Approximate values from a learned model for real and hypothetical materials (not simulated directly)

Task: estimate the ML-r2SCAN+U result for LiNi₂GaO₄ in No. 65.
Answer: effective mass (holes) 1.67 m_0

Task: estimate the ML-r2SCAN+rVV10 with HSE06 band edges result for Ni (001) deposited on BaWO₄ (101) (scheelite structure).
Answer: electron barrier height 2.21 eV

Task: estimate the ML-HSE06 result for BaCo2Sb2 in P4/nmm.
Answer: predicted VBM–CBM gap 0.00 eV

Task: estimate the ML-r2SCAN+U result for Mg and Ni on each other's sites in BaMgNiF6 in P-31c (charge: 0).
Answer: formation energy of a close antisite pair -0.13 eV

Q: What does ML-r2SCAN give for Cu at infinite dilution in Nb in No. 223?
A: The solution energy E_sol (elemental solute reference) is 0.24 eV.

Q: What does ML-r2SCAN+rVV10 give for a-(Na₂O)₀.₆₉₉(SnO₂)₀.₂₃(Ga₂O₃)₀.₀₇₁ (remark: a learned potential made the glass)?
A: The mass density is 3.74 g/cm³.

Task: estimate the ML-r2SCAN with HSE06 band edges result for rubidium on the bismuth site in RbBiO₂ in No. 15 (under the most favorable growth conditions for the defect) (remark: further charges may be stable).
Answer: defect formation enthalpy with the Fermi energy at midgap 1.27 eV

Task: estimate the ML-r2SCAN result for ReMnSn₂ in No. 12.
Answer: E_form 0.12 eV atom⁻¹

Q: What does ML-r2SCAN give for Hf₃Sn₇O₂₀ in No. 65?
A: The me* is 0.32 m_0.

Task: estimate the ML-r2SCAN+rVV10 result for a-Ge₃₇Si₁₁Te₁₉Se₃₃ (at.%) (remark: a learned potential made the glass).
Answer: Young's modulus 26.3 GPa

Q: What does an ML model of the study of adsorption in HSE06+D4 (starting from r2SCAN's structures) give for BaRhGa (001) in No. 129?
A: The sulfur adsorption energy E_ads at the HSE06-D4 level is -2.31 eV.

Q: What does ML-r2SCAN give for ScFeCoB₂ (114) in No. 119?
A: The workfunction is 3.92 eV.